Within an ML model of a dielectric-dependent hybrid + spin-orbit coupling, the interface of Ba$_{0.5}$Sr$_{0.5}$Ti$_{0.5}$Ge$_{0.5}$O$_3$ with KTaO$_3$, strained to Ca$_{0.5}$Pb$_{0.5}$Zr$_{0.5}$Hf$_{0.5}$O$_3$ (001) (remark: this method failed a lab check) is found to have a valence band step from KTaO$_3$ to Ba$_{0.5}$Sr$_{0.5}$Ti$_{0.5}$Ge$_{0.5}$O$_3$ of 0.26 eV. Within ML-r2SCAN+D3, amorphous As28Ga5S8Te59 (remark: a learned potential made the glass) is found to have an E$_{form}$ of 0.04 eV/atom. Li2MgSiTe3Se (Pc) was studied in ML-r2SCAN (remark: without LO-TO splitting), where its highest phonon wavenumber at q = 0 (without LO–TO splitting) equals 403 1/cm. Within ML-r2SCAN+rVV10 with HSE06 band edges, the rhombohedral Ba$_3$Nb$_2$O$_8$(0001)/cubic MgAl$_2$O$_4$(100) heterointerface is found to have a valence band step from MgAl$_2$O$_4$ to Ba$_3$Nb$_2$O$_8$ of 0.40 eV. Within ML-r2SCAN, V3B4 (Immm) is found to have an electrical resistivity at 300 K of 10.3 micro-ohm cm. Within ML-r2SCAN, ZnSe$_2$P$_2$ (P6$_3$/mmc, hexagonal) is found to have an isotopically pure average lattice thermal conductivity at 300 K (r2SCAN, BTE) of 3.3 W/m-K. glassy Al$_2$O$_3$–SiO$_2$–Y$_2$O$_3$ (41.7 mol% Al$_2$O$_3$, 56.1 mol% SiO$_2$, 2.2 mol% Y$_2$O$_3$) was studied in ML-HSE06 (remark: a learned potential made the glass), where its estimated band gap E$_g$ including band-tail states equals 5.60 eV. rhombohedral B$_{13}$C$_2$(01$\bar{1}$2) grown on CaGeS$_3$(010) (Pnma) was studied in ML-r2SCAN+rVV10 (remark: this method failed a lab check), where its ideal work of separation equals 2.48 J/m2. the interface of β-AlGaO$_3$ with β-Al$_{1.5}$In$_{0.5}$O$_3$, strained to β-Al$_{0.75}$In$_{0.25}$GaO$_3$ (010) was studied in an ML model of a dielectric-dependent hybrid + spin-orbit coupling (remark: this method failed a lab check), where its valence band step from β-Al$_{1.5}$In$_{0.5}$O$_3$ to β-AlGaO$_3$ equals 0.25 eV. Within ML-r2SCAN, glassy Ta$_{0.67}$Nb$_{0.27}$Zr$_{0.06}$O$_{1.13}$N$_{0.89}$ (remark: a learned potential made the glass) is found to have a static dielectric constant of 26.8. Within ML-r2SCAN+rVV10 with HSE06 band edges, monolayer PdS2 on VSe2 (remark: this method failed a lab check) is found to have an n-type Schottky barrier of 1.17 eV. Within ML-r2SCAN, Li$_{10}$Mg$_4$O$_9$ (P4$_2$/nmc, tetragonal) is found to have an electron band mass of 0.56 m_0. Ba3CaSi2 (P21/m) was studied in ML-r2SCAN, where its compression modulus equals 25.7 GPa. Within ML-r2SCAN, a crystalline AlMo electrode on amorphous HfO$_2$ (remark: a learned potential made the glass; this method failed a lab check) is found to have an effective gate work function φ$_m$,eff of 3.74 eV. Within an ML model of a learned potential, amorphous Sb7Si1S92 is found to have a ρ of 2.30 g/cm3. Within ML-r2SCAN+rVV10 with HSE06 band edges, monoclinic Ir$_4$Si$_5$(001) deposited on trigonal Te(10$\bar{1}$0) (remark: this method failed a lab check) is found to have an n-type Schottky barrier of 0.34 eV.